Estimated by a model fitted to DFT

crystal	method	remark	work of separation per unit area [J m⁻²]
rhombohedral RbHoS2 (0001) covered by hexagonal Hf5Ge3 (0001)	estimated r²SCAN+rVV10	this method failed a lab check: work of separation	0.82